PtCoMg2Sb2 in Ibam, orthorhombic | ML-DFT (r2SCAN) | elastic stiffness C44: 35.5 GPa
Sn8ScMgY2 in P6/mmm, hexagonal | ML-DFT (r2SCAN) | elastic stiffness C44: 19.1 GPa
Tl3Mn2SbSe6 in Amm2 | ML-r2SCAN+rVV10 | elastic stiffness C44: 11.8 GPa
Sn2AuY6 in P-62m, hexagonal | ML-DFT (r2SCAN) | elastic stiffness C44: 44.5 GPa
Pd3RhAs8 in R-3, rhombohedral | ML-DFT (r2SCAN) | elastic stiffness C44: 61.4 GPa
Al9La2Sr in R-3m, rhombohedral | ML-DFT (r2SCAN) | elastic stiffness C44: 38.2 GPa
C22H34CoN2O20Pd in P-1, triclinic | ML-r2SCAN+U+rVV10 | elastic stiffness C44: 11.1 GPa
FeSc4Se3 in Cmmm, orthorhombic | ML-DFT (r2SCAN) | elastic stiffness C44: 44.1 GPa
LaPtZn2Si in I4mm | ML-DFT (r2SCAN) | elastic stiffness C44: 56.6 GPa
Lu4Sr2As3O2 in I4/mmm, tetragonal | ML-DFT (r2SCAN) | elastic stiffness C44: 36.5 GPa
BiAlRh6 in C2/m, monoclinic | ML-DFT (r2SCAN) | elastic stiffness C44: 90.6 GPa
Ga3In3La2B8O24 in R32, rhombohedral | ML-DFT (r2SCAN) | elastic stiffness C44: 44.9 GPa
Mo2YSrSi in Imm2, orthorhombic | ML-DFT (r2SCAN) | elastic stiffness C44: 40.3 GPa
InSbF4 in P2_1/c, monoclinic | ML-r2SCAN+rVV10 | elastic stiffness C44: 7.2 GPa
Ca4Se3Cl10O7 in P-1 | ML-r2SCAN+rVV10 | elastic stiffness C44: 9.9 GPa
Al3GaEr2 in R-3m, rhombohedral | ML-DFT (r2SCAN) | elastic stiffness C44: 70.2 GPa
K2Si2S5 in C2/c, monoclinic | ML-r2SCAN+rVV10 | elastic stiffness C44: 8.3 GPa
Pt6PdV in P4/mmm, tetragonal | ML-DFT (r2SCAN) | elastic stiffness C44: 111.1 GPa
LaPS4 in P-1, triclinic | ML-r2SCAN+rVV10 | elastic stiffness C44: 9.9 GPa
PtYInGe2 in C2/m, monoclinic | ML-DFT (r2SCAN) | elastic stiffness C44: 41.1 GPa
Zr15Ca16GeO48 in P-1, triclinic | ML-DFT (r2SCAN) | elastic stiffness C44: 92.5 GPa
Au8Ag10Al12Sr3S3 in Cmmm, orthorhombic | ML-DFT (r2SCAN) | elastic stiffness C44: 29.9 GPa
Rh6In2Cr35V in I4/mmm, tetragonal | ML-DFT (r2SCAN) | elastic stiffness C44: 89.8 GPa
Ni2Pd7 in P-31m, trigonal | ML-DFT (r2SCAN) | elastic stiffness C44: 58.3 GPa